Estimated by a model fitted to DFT

## TbMg(110) covered by Nb2B3(010)
ML-estimated r2SCAN+rVV10 results
work of separation: 2.81 J/m²